Machine-learning estimates, not calculations

[ML-predicted HSE06] wurtzite GaN in P63mc, nearest-neighbor pair of a Na_i interstitial and an extra, interstitial H atom: binding energy associated with H_i(-1) + Na_i(+1) → H_i–Na_i(0) = 0.92 eV
[ML-estimated HSE06] monoclinic HfO2, nearest-neighbour configuration of Li at an interstitial site and Nb substituting for Hf (remark: shallow levels aren't counted): 0/-1 charge-state transition energy above the VBM = 5.6 eV
[estimated HSE06] 4H-SiC in P63mc, complex of a Cl atom occupying a C site and F substituting for C (remark: shallow levels aren't counted): +2/+1 thermodynamic level (from VBM) = 2.2 eV
[surrogate HSE06] rhombohedral LaAlO3, Sb_La substitution next to an O interstitial: charge-conserving binding energy for Sb_La(+2) + O_i(+1) → Sb_La–O_i(+3) = 0.08 eV
[surrogate HSE06] Y2O3, N in interstitial configuration carrying total charge +1, bixbyite: activation energy for migration = 1.82 eV
[ML-HSE06] HfZrO4 in Pc, P at a site normally held by Hf and Sr occupying one Hf site on neighbouring sites, an ordered alloy (remark: shallow levels aren't counted): thermodynamic +1/-1 level above the valence band = 1.31 eV
[ML-predicted HSE06] zinc-blende ZnS, single Cl atom replacing S with Ti substituting for Zn as its nearest neighbour: binding energy of the pair in charge state +2 = -0.34 eV
[ML-estimated HSE06] tetragonal SrTiO3, interstitial Li atom directly beside Na on the Sr sublattice: binding energy of the 0 complex = 0.11 eV
[ML-HSE06] α-quartz SiO2, N_i defect paired with Cd occupying one Si site at nearest-neighbour distance: binding energy (positive if they attract) (Cd_Si(0) + N_i(+2) → Cd_Si–N_i(+2)) = 2.73 eV
[ML-estimated HSE06] quartz-type GeO2, B on Ge's site next to interstitial H: association energy for B_Ge(-1) + H_i(+1) → B_Ge–H_i(0) = 1.65 eV
[ML-predicted HSE06] SiGe, ordered as zinc blende (the real alloy is random), complex of Mg on the Si sublattice and Sb at a site normally held by Ge at nearest-neighbour separation: neutral binding energy = 1.7 eV
[ML-predicted HSE06] orthorhombic Si2N2O, substitutional F on the O site with Sn on the Si sublattice as its nearest neighbour: binding energy at E_F = the conduction band's bottom = 0.16 eV
[surrogate HSE06] α-Al2O3, Li on Al's site next to N on O's site: fixed-charge binding energy for Li_Al(0) + N_O(+3) → Li_Al–N_O(+3) = 3.85 eV
[estimated HSE06] m-ZrO2, substitutional Sc on the Zr sublattice paired with W at a Zr site: binding energy (Fermi level at mid-gap) = 0.55 eV
[ML-HSE06] zinc-blende GaP in F-43m, C at a site normally held by P adjacent to an extra Ni atom between lattice sites (remark: shallow levels aren't counted): transition level below conduction band (0/-1) = 1.25 eV
[estimated HSE06] anatase (TiO2), Cr interstitial beside Mo replacing a Ti atom: binding energy of the pair in charge state +4 = -0.24 eV
[ML-predicted HSE06] hexagonal La2O3 in P-3m1, interstitial Cr atom adjacent to the H interstitial: association energy for Cr_i(+1) + H_i(-1) → Cr_i–H_i(0) = 0.57 eV
[ML-estimated HSE06] wurtzite AlN, Lu on Al's site next to Zn on Al's site (remark: shallow levels aren't counted): +1/0 ionization level above the VBM = 0.16 eV
[ML-predicted HSE06] β-Si3N4, interstitial H immediately neighbouring Y at a site normally held by Si: binding energy associated with Y_Si(-1) + H_i(+1) → Y_Si–H_i(0) = 1.46 eV
[ML-estimated HSE06] 2H-WSe2, complex of substitutional Cl on the Se site and Hf on the W sublattice at nearest-neighbour separation: energy gain upon Cl_Se(+1) + Hf_W(-1) → Cl_Se–Hf_W(0) = 1.03 eV
[surrogate HSE06] InGaZnO4 in P2/m, one Ca atom in place of a host Zn atom as a nearest neighbour of a single Be atom replacing Ga, an ordered alloy: binding energy (Fermi level at the conduction band's bottom) = 0.17 eV
[ML-r2SCAN] Si in Fd-3m, titanium migration by the vacancy mechanism, diamond-cubic, on Si's site, paired with a vacancy of Si, charge -1: migration barrier = 1.85 eV
[surrogate HSE06] diamond-cubic Ge in Fd-3m, tellurium replacing a germanium atom beside substitutional carbon on the germanium sublattice (remark: shallow levels aren't counted): distance of the +1/0 level below the conduction band = 0.25 eV
[surrogate DFT-HSE06] rhombohedral yttrium oxyfluoride, interstitial vanadium diffusion, 3+ charge state: migration barrier = 1.85 eV